Estimated by a model fitted to DFT

Calculations on interstitial iron paired with a nitrogen atom at an interstitial site in bulk 2H-MoS2 with ML-HSE06 yield a E_B (neutral) of 1.58 eV. With surrogate HSE06, we obtain for Mg on In's site next to S on O's site in bixbyite In2O3 (remark: shallow levels aren't counted) a location of ε(+3/+1) above the valence band edge of 1.4 eV. Calculations on P on the O sublattice and Be substituting for Ga side by side in β-Ga2O3 (C2/m) with estimated HSE06 (remark: shallow levels aren't counted) yield a (-1/-2) level measured from the valence band maximum of 3.39 eV. With estimated HSE06, we obtain for Be on Si's site next to P on Ge's site in zinc-blende SiGe (an ordered alloy) a binding energy (positive if they attract) (between neutral defects) of 2.1 eV. With ML-predicted HSE06, we obtain for Nb at a site normally held by Si as a nearest neighbour of one Ni atom in an interstitial position in sinoite (Si2N2O) (remark: shallow levels aren't counted) a transition level above valence band (+1/0) of 3.16 eV. Calculations on Ba replacing a Ti atom next to Ga replacing a Ti atom in tetragonal SrTiO3 with ML-predicted HSE06 yield a binding energy in the neutral charge state of 0.55 eV. Calculations on a defect pair of an interstitial vanadium atom and platinum on a lattice site in Si with ML-HSE06 (remark: shallow levels aren't counted) yield a transition level above valence band (0/-1) of 0.9 eV. With ML-estimated HSE06, we obtain for Ag on Hf's site next to La on Hf's site in o-HfO2 (Pca21) (remark: shallow levels aren't counted) a -3/-4 level, VBM-referenced of 2.09 eV. Calculations on C on Al's site next to interstitial Cr in α-Al2O3 with ML-estimated HSE06 (remark: shallow levels aren't counted) yield a ε(-2/-3) referenced to the valence band edge of 6.44 eV. Calculations on Ag replacing a Ga atom paired with a V_N vacancy in wurtzite GaN with ML-estimated HSE06 yield a complex binding energy with E_F at mid-gap of 2.43 eV. Calculations on an extra, interstitial H atom paired with an extra, interstitial N atom in wurtzite ZnO (P63mc) with surrogate HSE06 yield a binding energy (Fermi level at the valence band's top) of -0.46 eV. Calculations on interstitial vanadium diffusion in hexagonal lanthana (q=+1) with ML-HSE06 yield a migration barrier of 1.27 eV. With estimated r2SCAN, we obtain for interstitial Co diffusion in GaAs (F-43m) (zinc-blende, charge +3) an activation energy for migration of 1.03 eV. With ML-estimated r2SCAN, we obtain for the -2 state of substitutional Hf on the Al sublattice diffusing with a Al vacancy in AlN (wurtzite) a rate-limiting migration barrier of 2.68 eV. With surrogate HSE06, we obtain for a single Li atom replacing W immediately neighbouring S at a site normally held by Se in 2H-WSe2 a Fermi-level-dependent binding energy at the conduction band's bottom of 0.14 eV. Calculations on the Y_La-Ni_i complex in rhombohedral LaAlO3 (R-3c) with ML-predicted HSE06 yield a fixed-charge binding energy for Y_La(0) + Ni_i(0) → Y_La–Ni_i(0) of 0.24 eV. With ML-HSE06, we obtain for an extra Fe atom between lattice sites immediately neighbouring the As_Si substitutional defect in alpha-quartz SiO2 (P3221) a binding energy (positive if they attract) (Fermi level at the conduction band's bottom) of 0.74 eV. Calculations on S on O's site next to interstitial Ni in monoclinic ZrO2 with ML-HSE06 yield a fixed-charge binding energy (q = +8) of -1.59 eV. With ML-r2SCAN, we obtain for Ca on interstitial sites in the +2 charge state in ZrSiO4 (zircon-type) a migration enthalpy of 0.22 eV. Calculations on substitutional Al on the Hf sublattice paired with the Zr vacancy in Hf0.5Zr0.5O2 in hafnia's polar orthorhombic form, with Hf and Zr in alternate (001) planes with surrogate HSE06 (remark: shallow levels aren't counted) yield a transition level above valence band (-3/-5) of 2.22 eV. Calculations on N migration by the interstitial mechanism in ZnS (F-43m) (zinc-blende, charge -3) with ML-predicted r2SCAN yield an energy barrier for diffusion (excluding formation) of 1.74 eV. With surrogate HSE06, we obtain for a complex of gallium on the silicon site and tin replacing a carbon atom in 4H-SiC (remark: shallow levels aren't counted) a 0/-1 level relative to the VBM of 1.6 eV. With ML-predicted HSE06, we obtain for the nearest-neighbour pair of one C atom in an interstitial position and one Zr atom in place of a host Sc atom in cubic Sc2O3 (Ia-3) (remark: shallow levels aren't counted) a ε(0/-1) − E_V of 3.6 eV. With ML-predicted HSE06, we obtain for substitutional B on the Si sublattice next to a Si vacancy in β-Si3N4 (P63/m) a charge-conserving binding energy for B_Si(0) + v_Si(0) + h⁺ → B_Si–v_Si(+1) of 1.69 eV. Calculations on Cd-site Ge with an adjacent Cd vacancy [0] in CdTe (F-43m) (zinc-blende) with estimated r2SCAN yield a migration barrier of 1.73 eV. With estimated HSE06, we obtain for a complex of an Ag atom occupying a W site and Cl substituting for S in 2H-WS2 (P63/mmc) (remark: shallow levels aren't counted) a ε(0/-1) − E_V of 0.41 eV. Calculations on the nearest-neighbour pair of Cd on the Hf sublattice and Be substituting for Hf in zircon-type HfSiO4 with estimated HSE06 yield an energy gain upon Be_Hf(-1) + Cd_Hf(-2) → Be_Hf–Cd_Hf(-3) of -0.02 eV. Calculations on Al in place of one Ge atom paired with a Co_i interstitial in diamond-cubic Ge (Fd-3m) with ML-predicted HSE06 yield a pair binding energy at total charge 0 of 0.5 eV. With surrogate HSE06, we obtain for the -1 state of Mn on the Sn site paired with a Sn vacancy in SnO2 (P42/mnm) (rutile) a migration barrier of 3.39 eV. Calculations on a complex of the F interstitial and Cd occupying one Ga site at nearest-neighbour separation in zinc-blende GaP with estimated HSE06 yield a binding energy of the 0 complex of 0.48 eV. With ML-estimated r2SCAN, we obtain for Zn-site Ti with an adjacent Zn vacancy in charge state 0 in zinc-blende ZnTe a migration barrier of 1.4 eV. Calculations on Mn_In + V_In complex with charge +1 in InP (F-43m) (zinc-blende) with ML-r2SCAN yield a hopping barrier for long-range diffusion of 2.2 eV.